Estimates, from a fitted model

# ML-estimated energy gap [eV]; ML-estimated fusion temperature [kelvin]; ML-estimated heat of formation [eV/atom]
Ir0.75Ru0.25Br3 1.41, 642, -0.44
PtC4S2Cl2 2.30, 581, 0.04
BaGe1.5Zr0.5S5 2.77, 1307, -1.28
Tl0.2Cs3.8Bi2CdCl12 3.18, 887, -1.64
O4C 5.32, 206, -0.27
GeCd2Se4 1.83, 1126, -0.56
CrEu2Br2O11 2.46, 908, -1.50
YGeAuS4 2.43, 1216, -1.03